# Estimates from a network trained on simulations (not calculations)

(Li,Pb)Ox-inserted amorphous SiO2/HfO2 (inserted cations: 75% Li, 25% Pb) | ML-r²SCAN (remark: a learned potential made the glass; this method failed a lab check; the HfO2 is largely crystalline) | gate threshold voltage shift: -0.993 V
amorphous SiO2/HfO2 with an oxide layer of 75% B and 25% Be | ML-r²SCAN (remark: a learned potential made the glass; this method failed a lab check; the HfO2 is largely crystalline) | gate threshold voltage shift: -0.054 V
amorphous SiO2/HfO2 with an oxide layer of 50% Be and 50% Tm | ML-r²SCAN (remark: a learned potential made the glass; this method failed a lab check; the HfO2 is largely crystalline) | gate threshold voltage shift: -0.133 V
amorphous SiO2/HfO2 with an oxide layer of 75% Dy and 25% Ce | ML-r²SCAN (remark: a learned potential made the glass; this method failed a lab check; the HfO2 is largely crystalline) | gate threshold voltage shift: -0.437 V
(Ta,V)Ox-inserted amorphous SiO2/HfO2 (inserted cations: 50% Ta, 50% V) | ML-r²SCAN (remark: a learned potential made the glass; this method failed a lab check; the HfO2 is largely crystalline) | gate threshold voltage shift: -0.288 V
amorphous SiO2/HfO2 with an oxide layer of 75% Sn and 25% Tb | ML-r²SCAN (remark: a learned potential made the glass; this method failed a lab check; the HfO2 is largely crystalline) | gate threshold voltage shift: -0.108 V
(Ce,Nd)Ox-inserted amorphous SiO2/HfO2 (inserted cations: 75% Ce, 25% Nd) | ML-r²SCAN (remark: a learned potential made the glass; this method failed a lab check; the HfO2 is largely crystalline) | gate threshold voltage shift: -0.490 V
(Pb,Ba)Ox-inserted amorphous SiO2/HfO2 (inserted cations: 75% Pb, 25% Ba) | ML-r²SCAN (remark: a learned potential made the glass; this method failed a lab check; the HfO2 is largely crystalline) | gate threshold voltage shift: -1.106 V
(Ba,Ta)Ox-inserted amorphous SiO2/HfO2 (inserted cations: 50% Ba, 50% Ta) | ML-r²SCAN (remark: a learned potential made the glass; this method failed a lab check; the HfO2 is largely crystalline) | gate threshold voltage shift: -0.784 V
a-SiO2/a-HfO2 (Al oxide layer) | ML-r²SCAN (remark: a learned potential made the glass; this method failed a lab check; the HfO2 is largely crystalline) | gate threshold voltage shift: 0.200 V
amorphous SiO2/HfO2 with an oxide layer of 75% Te and 25% P | ML-r²SCAN (remark: a learned potential made the glass; this method failed a lab check; the HfO2 is largely crystalline) | gate threshold voltage shift: -0.915 V
(Gd,La)Ox-inserted amorphous SiO2/HfO2 at a cation dose of 10.9×10¹⁴ cm⁻² (50% Gd, 50% La) | ML-r²SCAN (remark: a learned potential made the glass; this method failed a lab check; the HfO2 is largely crystalline) | gate threshold voltage shift: -0.561 V
(B,Y)Ox-inserted amorphous SiO2/HfO2 (inserted cations: 75% B, 25% Y) | ML-r²SCAN (remark: a learned potential made the glass; this method failed a lab check; the HfO2 is largely crystalline) | gate threshold voltage shift: -0.229 V
amorphous SiO2/HfO2 with an oxide layer of 75% Lu and 25% Na | ML-r²SCAN (remark: a learned potential made the glass; this method failed a lab check; the HfO2 is largely crystalline) | gate threshold voltage shift: -0.691 V
amorphous SiO2/HfO2 with an oxide layer of 75% Na and 25% Sm | ML-r²SCAN (remark: a learned potential made the glass; this method failed a lab check; the HfO2 is largely crystalline) | gate threshold voltage shift: -1.364 V
(Be,Lu)Ox-inserted amorphous SiO2/HfO2 (inserted cations: 75% Be, 25% Lu) | ML-r²SCAN (remark: a learned potential made the glass; this method failed a lab check; the HfO2 is largely crystalline) | gate threshold voltage shift: -0.034 V